Neural-network predictions for possibly hypothetical materials (not calculations).

* calcium scandium oxide in Ama2: ML-HSE predicted band gap 4.89 eV
* Y12Ni6Sn in Pm-3m: ML-r²SCAN energy of formation -0.33 eV per atom
* O-terminated diamond(111) contacted by BaSi6: ML-r²SCAN interface energy -6.21 J/m²
* MgZn3W4O16 in P2, Nb_W center: ML-DD-RSH-CAM (remark: further charges may be stable) transition level above valence band (0/-1) 1.82 eV